Rough figures, taken from calculations and perturbed at random

{"formula": "diamond cubic Si", "case": "interstitial nitrogen beside germanium replacing a silicon atom", "xc": "approximate HSE06", "binding energy of the +1 complex [eV]": 0.13}
{"formula": "wurtzite AlN", "case": "Li on Al's site", "xc": "approximate HSE06", "ε(+1/0) referenced to the valence band edge [eV]": 0.22}
{"formula": "Y2O3", "sg": "Ia-3", "case": "-2 state of Ti_Y bound to a nearest-neighbour Y vacancy, bixbyite", "xc": "approximate HSE06", "migration barrier (in all three dimensions) [eV]": 2.82}
{"formula": "SiGe, ordered as zinc blende (the real alloy is random)", "case": "Na in interstitial configuration in charge state +1", "xc": "approximate r2SCAN", "migration barrier (in all three dimensions) [eV]": 1.3}
{"formula": "θ-Al2O3", "sg": "C2/m", "case": "single Al vacancy in the first coordination shell of Si occupying one Al site", "xc": "approximate HSE06", "remark": "the host may rearrange around Si_Al–v_Al(0)", "binding energy for Si_Al(+1) + v_Al(-1) → Si_Al–v_Al(0) [eV]": 0.63}
{"formula": "4H-SiC", "sg": "P63mc", "case": "B_C-Cl_C pair", "xc": "approximate HSE06", "ε(-1/-2) referenced to the valence band edge [eV]": 2.42}
{"formula": "monoclinic HfO2", "case": "S on O's site next to Ta on Hf's site", "xc": "approximate HSE06", "remark": "a level of S_O–Ta_Hf may be missing", "binding energy (positive if they attract) (S_O(0) + Ta_Hf(0) → S_O–Ta_Hf(0)) [eV]": 0.17}
{"formula": "BN", "sg": "P63/mmc", "case": "migration of interstitial Ru, hexagonal, charge +2", "xc": "approximate HSE06", "hopping barrier for long-range diffusion (within the (0 0 1) plane) [eV]": 2.56}